Machine-learning estimates for known or invented materials

We ran ML-r2SCAN+rVV10 on amorphous W-Si-O (cation ratio W:Si = 70:30) (remark: a learned potential made the glass) and found that its formation energy E_f is -2.39 eV atom⁻¹.